Values estimated by a neural network for real and hypothetical materials.

CuCdMg₂Se₄ (I4̄2m) by ML-DD-r²SCANH with spin-orbit coupling => energy by which the lowest direct gap exceeds the band gap with the DD-r2SCANH functional 0.03 eV
Fe2ZnCaS4 (I-42m) by ML-DD-r²SCANH with spin-orbit coupling => energy by which the lowest direct gap exceeds the band gap with the DD-r2SCANH functional 0.06 eV
SnSrBa₃B₂O₁₀ (I4₁md) by ML-DD-r²SCANH with spin-orbit coupling => energy by which the lowest direct gap exceeds the band gap with the DD-r2SCANH functional 0.06 eV
Ba₄As₆O₁₉ (I23) by ML-DD-r²SCANH with spin-orbit coupling => energy by which the lowest direct gap exceeds the band gap with the DD-r2SCANH functional 0.03 eV
TaScSr₄O₈ (Cmmm) by ML-DD-r²SCANH with spin-orbit coupling => energy by which the lowest direct gap exceeds the band gap with the DD-r2SCANH functional 0.03 eV
Cs₄SF₂ (Cmmm) by ML-DD-r²SCANH with spin-orbit coupling => energy by which the lowest direct gap exceeds the band gap with the DD-r2SCANH functional 0.10 eV
ZnMgSb₄O₁₂ (P6₃mc) by ML-DD-r²SCANH with spin-orbit coupling => energy by which the lowest direct gap exceeds the band gap with the DD-r2SCANH functional 0.01 eV
YBi7Au4S18 (P1) by ML-DD-r²SCANH with spin-orbit coupling => energy by which the lowest direct gap exceeds the band gap with the DD-r2SCANH functional 0.14 eV
AlGaAg₂S₄ (Pc) by ML-DD-r²SCANH with spin-orbit coupling => energy by which the lowest direct gap exceeds the band gap with the DD-r2SCANH functional 0.01 eV
Pd₃AlScO₉ (P1̄) by ML-DD-r²SCANH with spin-orbit coupling => energy by which the lowest direct gap exceeds the band gap with the DD-r2SCANH functional 0.04 eV
Zr₄O₉ (P1) by ML-DD-r²SCANH with spin-orbit coupling => energy by which the lowest direct gap exceeds the band gap with the DD-r2SCANH functional 0.09 eV
Sn₂B₂Pb₆O₁₃ (P1) by ML-DD-r²SCANH with spin-orbit coupling => energy by which the lowest direct gap exceeds the band gap with the DD-r2SCANH functional 0.16 eV
BGaO₃ (P6₃cm) by ML-DD-r²SCANH => energy by which the lowest direct gap exceeds the band gap with the DD-r2SCANH functional 0.08 eV
Ce₃N₄ (R3̄m) by ML-DD-r²SCANH => energy by which the lowest direct gap exceeds the band gap with the DD-r2SCANH functional 0.09 eV
GaIn₃S₄ (Pm) by ML-DD-r²SCANH with spin-orbit coupling => energy by which the lowest direct gap exceeds the band gap with the DD-r2SCANH functional 0.34 eV
Hg₁₅Na₁₀Ge₁₀Te₁₆Se₂₄ (Aea2) by ML-DD-r²SCANH with spin-orbit coupling => energy by which the lowest direct gap exceeds the band gap with the DD-r2SCANH functional 0.02 eV
C₁₄H₂₂CoN₄O₁₀ (P1̄) by ML-DD-r²SCANH with spin-orbit coupling => energy by which the lowest direct gap exceeds the band gap with the DD-r2SCANH functional 0.03 eV
K₂Sb₃F₉ (C2/m) by ML-DD-r²SCANH with spin-orbit coupling => energy by which the lowest direct gap exceeds the band gap with the DD-r2SCANH functional 0.06 eV
LiYS2 (R-3m) by ML-DD-r²SCANH with spin-orbit coupling => energy by which the lowest direct gap exceeds the band gap with the DD-r2SCANH functional 1.09 eV
Ag₂RaSiS₄ (P1) by ML-DD-r²SCANH with spin-orbit coupling => energy by which the lowest direct gap exceeds the band gap with the DD-r2SCANH functional 0.41 eV
Na₃BO₃ (R3̄c) by ML-DD-r²SCANH with spin-orbit coupling => energy by which the lowest direct gap exceeds the band gap with the DD-r2SCANH functional 0.01 eV
Ga₂Sb₃PSe₉ (P3̄1c) by ML-DD-r²SCANH with spin-orbit coupling => energy by which the lowest direct gap exceeds the band gap with the DD-r2SCANH functional 0.09 eV
Ti₃K₂F₉ (P1̄) by ML-DD-r²SCANH with spin-orbit coupling => energy by which the lowest direct gap exceeds the band gap with the DD-r2SCANH functional 0.03 eV
Al₇Te₁₀ (R32) by ML-DD-r²SCANH with spin-orbit coupling => energy by which the lowest direct gap exceeds the band gap with the DD-r2SCANH functional 0.06 eV
Hf(SeO3)2 (P21/c) by ML-DD-r²SCANH with spin-orbit coupling => energy by which the lowest direct gap exceeds the band gap with the DD-r2SCANH functional 0.05 eV
Ag2CrS4 (C2/c) by ML-DD-r²SCANH with spin-orbit coupling => energy by which the lowest direct gap exceeds the band gap with the DD-r2SCANH functional 0.14 eV
GaPdTiLi (F4̄3m) by ML-DD-r²SCANH with spin-orbit coupling => energy by which the lowest direct gap exceeds the band gap with the DD-r2SCANH functional 0.36 eV
AlNO₄ (P2₁) by ML-DD-r²SCANH => energy by which the lowest direct gap exceeds the band gap with the DD-r2SCANH functional 0.02 eV
Y4Si6TeO21 (P21) by ML-DD-r²SCANH with spin-orbit coupling => energy by which the lowest direct gap exceeds the band gap with the DD-r2SCANH functional 0.07 eV
Te3SO12 (C2/m) by ML-DD-r²SCANH with spin-orbit coupling => energy by which the lowest direct gap exceeds the band gap with the DD-r2SCANH functional 0.08 eV
SnCaO₃ (I4/mcm) by ML-DD-r²SCANH with spin-orbit coupling => energy by which the lowest direct gap exceeds the band gap with the DD-r2SCANH functional 0.06 eV
Bi₂TlNbBa₂Te₂O₁₂ (P4̄2₁m) by ML-DD-r²SCANH with spin-orbit coupling => energy by which the lowest direct gap exceeds the band gap with the DD-r2SCANH functional 0.12 eV